Learned estimates of DFT results for known or invented materials.

Q: What does ML-r²SCAN give for the (0001) surface of In3NbO6 in R-3?
A: The IP is 4.91 eV.

Q: What does ML-r²SCAN give for Ho$_2$SeS$_2$(010) in #71 (remark: 4f levels left out)?
A: The IP is 5.78 eV.

Task: estimate the ML-PBEsol result for the (100) surface of Sr4In6O13 in Iba2.
Answer: IP 5.67 eV

Task: estimate the ML-r²SCAN result for the (010) surface of LaAlO3 in Pna21.
Answer: IP 5.94 eV

Task: estimate the ML-r2SCAN+U+rVV10 result for Ag$_3$MnP$_2$O$_8$(010) in #2.
Answer: IP 6.34 eV

Task: estimate the ML-r²SCAN result for Zn$_3$P$_2$O$_8$(110) in #119.
Answer: IP 7.86 eV

Task: estimate the ML-r²SCAN result for SbON(11$\bar{1}$) in #14.
Answer: IP 5.70 eV

Q: What does ML-r²SCAN give for Cs$_2$BrCl$_5$(010) in #11?
A: The IP is 6.52 eV.

Task: estimate the ML-r2SCAN+U result for FeBa$_3$SbO$_7$(010) in #63.
Answer: IP 3.23 eV

Q: What does ML-r²SCAN give for PtFr$_3$O$_4$(112) in #139?
A: The IP is 2.97 eV.

Q: What does ML-r²SCAN give for BiGd$_8$B$_7$O$_{24}$(02$\bar{3}$) in #2?
A: The IP is 5.94 eV.

Task: estimate the ML-r2SCAN+rVV10 result for the (001) surface of Rb3BP2 in C2/c.
Answer: IP 2.28 eV

Q: What does ML-r2SCAN+rVV10 give for the (0001) surface of Bi2Sn2Te5 in P-3m1?
A: The IP is 5.18 eV.

Task: estimate the ML-r2SCAN+rVV10 result for Cd$_3$Se$_2$S(11$\bar{2}$0) in #156.
Answer: IP 6.05 eV

Task: estimate the ML-r2SCAN+rVV10 result for Ti$_3$HfO$_8$(010) in #13.
Answer: IP 8.01 eV

Q: What does ML-r2SCAN+rVV10 give for the (07-72) surface of LiPbI3 in R-3?
A: The IP is 6.36 eV.

Task: estimate the ML-r²SCAN result for La$_2$CaTe$_4$(100) in #62.
Answer: IP 5.12 eV

Q: What does ML-r2SCAN+rVV10 give for InAgS$_2$(100) in #31?
A: The IP is 5.73 eV.

Q: What does ML-r2SCAN+rVV10 give for the (10-14) surface of NaYSe2 in R-3m?
A: The IP is 5.27 eV.

Task: estimate the ML-r2SCAN+rVV10 result for CrGaS$_3$(310) in #15.
Answer: IP 6.00 eV

Task: estimate the ML-r²SCAN result for WVBa$_4$O$_{12}$(010) in #14.
Answer: IP 5.09 eV

Q: What does ML-r2SCAN+rVV10 give for SbHP$_2$O$_7$(11$\bar{1}$) in #14?
A: The IP is 7.63 eV.

Q: What does ML-r2SCAN+rVV10 give for orthorhombic CaN2Sn(1 2 0) surface in Pna21, no. 33?
A: The IP is 3.74 eV.

Task: estimate the ML-r2SCAN+rVV10 result for ScRb$_3$S$_3$(20$\bar{1}$) in #12.
Answer: IP 3.76 eV